A fitted model's guesses for materials that may not exist (not first-principles results).

| crystal | symmetry | theory | remark | result |
|---|---|---|---|---|
| cubic Al2Nb3N | P4_132 | ML-r2SCAN, quasi-harmonic to first order | - | direction-averaged linear expansion coefficient α_L(300 K) computed with the r2SCAN functional 6.7 10⁻⁶/K |
| orthorhombic NiCa2As2 | Cmc2_1 | ML-r2SCAN | - | E_form -1.01 eV per atom |
| hexagonal carbon(0001) deposited on fergusonite neodymium niobate (22-1) | - | ML-r2SCAN+rVV10 | this method failed a lab check | W_sep 0.36 J/m2 |
| amorphous Si51Ti25Al19Se5 oxide | - | ML-r2SCAN+rVV10 | a learned potential made the glass | density (d) 2.73 g/cc |